Q: What does ML-r²SCAN+rVV10 with HSE06 band edges give for interstitial Sb in CoAl2Sb3 [Cc] (remark: further charges may be stable)?
A: The charge-state transition level (+/0) referenced to the VBM is 0.50 eV.

Q: What does ML-r²SCAN+U give for Ra2TiMn3Sn2O13 [P-1] (remark: without LO-TO splitting)?
A: The maximum zone-center phonon frequency (no LO-TO splitting) is 723 1/cm.

Task: estimate the ML-r²SCAN+rVV10 result for PdTl2As2Se6 [P-3] (remark: without LO-TO splitting).
Answer: maximum zone-center phonon frequency (no LO-TO splitting) 291 1/cm

Task: estimate the ML-HSE result for a Ta dopant on a Zn site in ZnCu2SiTe2S2 [C2] (remark: further charges may be stable).
Answer: charge-state transition level (+/0) referenced to the VBM 0.85 eV